To the reader: each result here is what a machine-learned model estimates the named functional would give, not a calculation or measurement. Some random noise has been added.

Using surrogate r2SCAN+rVV10, we find that the impurity-modified work of separation for Y(0001)/Mo-terminated Mo2B(001) (CuAl2 structure) with oxygen at 10.9 atoms per nm² between film and substrate (remark: this method has passed no lab check, and failed one on pairs that react) is 1.6 J/m^2.
For Cd(0001) in contact with HfC(001) (rock salt structure) across an interface containing nitrogen at a coverage of 0.20 ML (remark: this method has passed no lab check, and failed one on pairs that react), surrogate r2SCAN+rVV10 gives the film-substrate work of separation (including relaxation, with the impurity remaining on the surface where it is more stable) as 1.10 J/m^2.
In the case of an interface holding chlorine at a coverage of 1/2 ML between Cu(001) and Si2N2O(010) (sinoite structure) (remark: this method failed its lab check), the relaxed film-substrate work of separation from surrogate r2SCAN+rVV10 is about 0.3 J/m^2.
The surrogate r2SCAN+rVV10 functional places the relaxed interfacial work of separation for a layer of Sb(0001) on a substrate of W2C(111) (ζ-Fe2N structure) with 10.9 atoms/nm² of titanium sandwiched between them (remark: this method has passed no lab check, and failed one on pairs that react) at about 3.2 J/m^2.
At the surrogate r²SCAN level, the work of separation (relaxed separated slabs minus the joined interface, per unit area, with the impurity on its preferred side) for the interface between Au(001) and ZnF2(110) (rutile structure) containing hydrogen at a dose of 1.9e14 cm^-2 (remark: not checked against measurements) is about 0.36 J/m^2.
Estimated relaxed work of separation for a layer of Ag(111) on a substrate of CoSi2(111) (fluorite structure) with 10.5 atoms/nm² of carbon sandwiched between them (remark: this method has passed no lab check, and failed one on pairs that react) (surrogate r2SCAN+rVV10): 1.2 J/m^2.
For Au(001) in contact with CoSi(110) (FeSi structure) across an interface containing oxygen at 0.40 monolayer coverage (remark: not checked against measurements), surrogate r²SCAN gives the relaxed film-substrate work of separation as 0.8 J/m^2.
The short answer is that the surrogate r²SCAN interfacial work of separation (both surfaces relaxed, impurity retained by the one that binds it more strongly) for the Au(001)/ZnF2(110) (rutile structure) stack with 9.7 atoms/nm² of fluorine between the layers (remark: not checked against measurements) is about 0.8 J/m^2.
With surrogate r2SCAN+rVV10, the work of separation (relaxed, with the impurity staying on whichever surface gives the lower energy) for the Rh(111)-on-Ga2O3(010) (β-gallia structure) interface carrying 2.2e14 atoms/cm² of oxygen (remark: this method failed a lab check: a work of adhesion's change between two substrates) is 1.65 J/m^2.
The surrogate r²SCAN prediction for the work of separation (relaxed, with the impurity staying on whichever surface gives the lower energy) of an interface holding 3.2 atoms of fluorine per square nanometre between CuAu(101) and Si-terminated La2SiO5(010) (X1 oxyorthosilicate structure) (remark: not checked against measurements) is 1.0 J/m^2.
The surrogate r2SCAN+rVV10 result for the relaxed work of adhesion of a film of Ta(110) on MoN(10-10) (δ-MoN structure) with an amount of boron equivalent to 0.89 ML at the interface (remark: this method has passed no lab check, and failed one on pairs that react) is about 2.77 J/m^2.
